Estimates from a network trained on simulations (not first-principles results)

crystal, space group, system, method, solution energy relative to the elemental solute [eV]
fcc Cu, -, isolated Pd solute atom, ML-r2SCAN, -0.33
omega-Hf, -, isolated Ru solute atom, ML-r2SCAN, 0.36
Zr, P6/mmm, isolated Al solute atom, ML-r2SCAN, -0.75
Sn, Fd-3m, isolated Rh solute atom, ML-r2SCAN, 0.56
bcc Nb, -, isolated Mg solute atom, ML-r2SCAN, 0.73
Ru, P63/mmc, dilute Ge solute, ML-r2SCAN, 0.22
Zn, Fm-3m, isolated Al solute atom, ML-r2SCAN, 0.05